formula	space group	functional	remark	result
NiPd6B	#187	ML-DFT (r2SCAN)	-	K_0 181 GPa
NaInGa2Cl8	#147	ML-r2SCAN+rVV10	-	G-modulus 6.7 GPa
GaAs/Hg0.25Cd0.75S0.8125Te0.1875 interface on a (001) InP substrate	-	ML-HSE06 + SOC	this method failed a lab check	conduction band lineup (Hg0.25Cd0.75S0.8125Te0.1875 measured from GaAs) -0.41 eV
interface between Mo (110) and YAlO3 (010)	-	ML-r2SCAN+rVV10 with HSE06 band edges	-	Φ_Bn 3.52 eV
CaMg4Te5	#139	ML-r2SCAN+rVV10 and PBEsol+U	-	ε_inf 8.3
amorphous Zr64Hf31La5 oxide	-	ML-r2SCAN+rVV10	a learned potential made the glass	E_form -3.70 eV per atom
Ti4C3Sb (10-11)	#166	ML-DFT (r2SCAN)	-	vacuum work function 4.05 eV
NiMn2Te4	#12	ML-DFT (r2SCAN)	-	G-modulus 23.8 GPa
crystalline TaZrN2 on amorphous HfO2	-	ML-DFT (r2SCAN)	a learned potential made the glass; this method failed a lab check	effective work function 4.29 eV
BaGaScSe4	P4/nbm	ML-r2SCAN+rVV10	-	average electron effective mass 0.46 mₑ
TiC (100)/HfSe2 monolayer contact	-	ML-r2SCAN+rVV10	-	work per unit area to rigidly separate the interface 0.48 J/m2
BeTe (001) covered by HfIr3	-	ML-DFT (r2SCAN)	-	interfacial energy γ 1.02 J/m2
a-Te0.68S0.23Ge0.09	-	ML-r2SCAN+rVV10	a learned potential made the glass	E_form 0.04 eV per atom
Si17N18	#71	ML-DFT (r2SCAN)	without LO-TO splitting	highest phonon wavenumber at q = 0 (without LO–TO splitting) 1031 cm^-1
CuPd(110) on KCl(001) (rock salt structure)	-	ML-r2SCAN+rVV10	this method failed a lab check	reversible work per unit area to separate the interface into two free surfaces 0.52 J/m2
Sb (01-12)/HfS2 monolayer contact	-	ML-r2SCAN+rVV10	-	work per unit area to rigidly separate the interface 0.34 J/m2